According to ML-HSE06 with spin–orbit coupling, the junction between Al0.5Ga0.5As0.25Sb0.75 and In0.3125Ga0.6875As0.5Sb0.5 on In0.81Al0.19As(001) (remark: this method failed a lab check) has a valence band lineup (Al0.5Ga0.5As0.25Sb0.75 measured from In0.3125Ga0.6875As0.5Sb0.5) of -0.08 eV.

At the ML-HSE06 with spin–orbit coupling level, the junction between Hg0.125Cd0.875Se and AlP0.1875Sb0.8125 on InAs(110) (remark: this method failed a lab check) shows a valence band lineup (Hg0.125Cd0.875Se measured from AlP0.1875Sb0.8125) of -0.99 eV.

According to ML-HSE06 with spin–orbit coupling, the junction between In0.125Ga0.875Sb and In0.25Al0.3125Ga0.4375As0.25Sb0.75 on InAs(001) (remark: this method failed a lab check) has a valence band lineup (In0.125Ga0.875Sb measured from In0.25Al0.3125Ga0.4375As0.25Sb0.75) of 0.29 eV.

At the ML-HSE06 with spin–orbit coupling level, the junction between Al0.1875Ga0.8125N and In0.1875Al0.625Ga0.1875N on In0.125Ga0.875N(10−10) (remark: this method failed a lab check) shows a valence band lineup (Al0.1875Ga0.8125N measured from In0.1875Al0.625Ga0.1875N) of 0.15 eV.

At the ML-HSE06 with spin–orbit coupling level, the junction between In0.5Al0.125Ga0.375P and GaAs on GaAs(001) (remark: this method failed a lab check) shows a valence band lineup (In0.5Al0.125Ga0.375P measured from GaAs) of -0.53 eV.

According to ML-HSE06 with spin–orbit coupling, the junction between GaAs and In0.25Ga0.75As0.3125P0.6875 on InAs0.5P0.5(001) (remark: this method failed a lab check) has a valence band lineup (GaAs measured from In0.25Ga0.75As0.3125P0.6875) of 0.20 eV.

According to ML-HSE06 with spin–orbit coupling, Mg0.25Zn0.75O/GaN on ZnO(10−10) (remark: this method failed a lab check) has a valence band lineup (Mg0.25Zn0.75O measured from GaN) of -0.21 eV.

At the ML-HSE06 with spin–orbit coupling level, CdTe/Hg0.625Mg0.375Se0.5Te0.5 on GaSb(001) (remark: this method failed a lab check) shows a valence band lineup (CdTe measured from Hg0.625Mg0.375Se0.5Te0.5) of 0.30 eV.